Surrogate-model predictions

S migration by the vacancy mechanism in BeO (space group P63mc) (wurtzite, on O's site, paired with a vacancy of O, charge 0) was studied in ML-predicted DFT-HSE06, where its migration barrier equals 5.71 eV. Vacancy-assisted diffusion of substitutional Si on N sites in TiN (titanium nitride) (space group Fm$\bar{3}$m) (rock-salt) was studied in estimated DFT-r2SCAN, where its migration barrier equals 4.56 eV. Within ML-predicted DFT-HSE06, diffusion of interstitial vanadium in Cu$_{2}$O (copper oxide) (space group Pn$\bar{3}$m) (cuprite, q=+2) is found to have a migration barrier of 0.72 eV. Within ML-predicted DFT-r2SCAN, vacancy-assisted diffusion of substitutional In on Ge sites in GeO$_{2}$ (space group P4$_{2}$/mnm) (rutile, q=-5) is found to have a migration barrier of 2.51 eV. Cr migration by the interstitial mechanism in InP (space group F-43m) (zinc-blende, charge +3) was studied in ML-estimated DFT-r2SCAN, where its migration barrier equals 1.45 eV. Within ML-DFT-HSE06, diffusion of interstitial Ta in AlAs (aluminum arsenide) (space group F$\bar{4}$3m) (zinc-blende, q=+2) is found to have a migration barrier of 2.02 eV. Within surrogate DFT-HSE06, vacancy-assisted diffusion of substitutional S on F sites in YF$_{3}$ (yttrium fluoride) (space group Pnma) (orthorhombic, q=0) is found to have a migration barrier of 1.19 eV. Within estimated DFT-r2SCAN, Ta migration by the interstitial mechanism in TiO2 (space group P42/mnm) (rutile, charge +3) is found to have a migration barrier of 1.74 eV. Within estimated DFT-HSE06, vacancy-assisted diffusion of substitutional S on O sites in ZrSiO$_{4}$ (space group I4$_{1}$/amd) (zircon-type, q=0) is found to have a migration barrier of 4.12 eV. Vacancy-assisted diffusion of substitutional Au on Si sites in SiC (space group P6$_{3}$mc) (4H, q=-1) was studied in ML-DFT-r2SCAN, where its migration barrier equals 4.55 eV. Within ML-DFT-r2SCAN, diffusion of interstitial Ge in ZrO$_{2}$ (zirconium oxide) (space group P4$_{2}$/nmc) (tetragonal, q=+4) is found to have a migration barrier of 2.32 eV. Vacancy-assisted diffusion of substitutional Sb on B sites in BAs (space group F$\bar{4}$3m) (zinc-blende, q=+1) was studied in ML-predicted DFT-r2SCAN, where its migration barrier equals 4.31 eV. Within estimated DFT-r2SCAN, Pd migration by the interstitial mechanism in Y2O3 (space group Ia-3) (bixbyite, charge +4) is found to have a migration barrier of 1.94 eV. Within ML-estimated DFT-r2SCAN, Na migration by the vacancy mechanism in MgO (space group Fm-3m) (rock-salt, on Mg's site, paired with a vacancy of Mg, charge -3) is found to have a migration barrier of 2.05 eV. Within surrogate DFT-HSE06, diffusion of interstitial vanadium in CaF$_{2}$ (calcium fluoride) (space group Fm$\bar{3}$m) (fluorite-type, q=+2) is found to have a migration barrier of 2.34 eV. Vacancy-assisted diffusion of substitutional Ca on B sites in BN (space group F$\bar{4}$3m) (zinc-blende, q=-4) was studied in surrogate DFT-r2SCAN, where its migration barrier equals 3.49 eV.